ML-r²SCAN gives Mg and Zn on each other's sites in rhombohedral ordered Mg0.5Zn0.5Se0.5S0.5 [No. 160] (charge: 0) a total energy change on exchanging the positions of two nearby atoms of -0.04 eV.
ML-HSE predicts that monoclinic Co2TaSe3 [No. 11] has a predicted band gap Eg of 0.00 eV.
an ML model of the study of adsorption in HSE06 (starting from r²SCAN's structures) gives the (101) facet of orthorhombic SrCo2Si2 [No. 63] a ΔE_H* (HSE06) of -0.77 eV.
ML-r²SCAN predicts that the (101) facet of tetragonal CdGa2S4 [No. 111] has an E_surf of 0.53 J m⁻².
ML-r²SCAN with HSE06 band edges predicts that AlAs(001) covered by ScAg4 (remark: this method failed a lab check) has an n-type Schottky barrier height of 0.59 eV.
ML-r²SCAN gives HfCu4Si2 [P42/mnm] a predicted band gap Eg of 0.00 eV.
ML-r²SCAN+rVV10 predicts that bilayer Li2Pt(OH)6 (remark: this method failed a lab check) has a W_sep of 0.720 J m⁻².
ML-HSE06 with spin-orbit coupling where it matters, averaged at 300 K, over all directions predicts that CeHfThN4 [P-1] has a direction-averaged hole mass from HSE06 of 0.98 m₀.
ML-r²SCAN gives the (010) facet of orthorhombic Nb2AgC3 [No. 62] an adsorption energy of OH calculated with the r²SCAN functional of -0.40 eV.
ML-r²SCAN gives the (201) facet of tetragonal U2As2Al [No. 127] a work function of 3.55 eV.
ML-r²SCAN+rVV10 gives KNaGa2Bi2Sb6 [Pmn21] a directionally averaged lattice thermal conductivity κl at 300 K for a monoisotopic composition (Peierls–Boltzmann equation, r2SCAN) of 0.94 W/(m·K).
ML-r²SCAN predicts that orthorhombic BaCaTeIr2SeO12 [No. 25] (300 K) has a lattice thermal conductivity κ_pure of isotopically pure material of 4.3 W/(m·K).